Rough figures, taken from calculations and perturbed at random

wurtzite AlN, nearest-neighbour pair of one Hf atom in place of a host Al atom and Zr at a site normally held by Al / approximate HSE06 (remark: at or just beyond a band edge in HSE06) / -1/-2 charge-state transition energy above the VBM 5.84 eV
3C-SiC, B occupying one Si site with B on the Si sublattice as its nearest neighbour / approximate HSE06 / E(0/-1) − E_VBM 0.69 eV
alpha-Al2O3 (R-3c), first-neighbour pair formed by La substituting for Al and the Hf_Al substitutional defect / approximate HSE06 / +2/+1 charge-state transition energy above the VBM 0.21 eV
β-Si3N4, Si substituting for N beside Ge at a Si site / approximate HSE06 (remark: Ge_Si–Si_N(+1) can rearrange into a lower defect; the host may rearrange around Ge_Si–Si_N(+1); Ge_Si–Si_N can rearrange into a lower defect) / +2/+1 level, VBM-referenced 1.6 eV
rock-salt MgO, vacant O site and one F atom in place of a host O atom on neighbouring sites / approximate HSE06 / +3/+2 level, VBM-referenced 1.74 eV
cubic Y2O3 (Ia-3), Si substituting for Y next to the N_O substitutional defect / approximate HSE06 / ε(+3/+2) above the valence band maximum 1.94 eV
HfO2 (Pca21), C on O's site next to Ti on Hf's site / approximate HSE06 / energy of the +2/-2 transition above the valence band top 3.01 eV
zinc-blende GaAs, Zn occupying one Ga site directly beside a vacancy on the As sublattice / approximate HSE06 (remark: the host may rearrange around Zn_Ga–v_As(-2)) / 0/-2 thermodynamic level (from VBM) 1.58 eV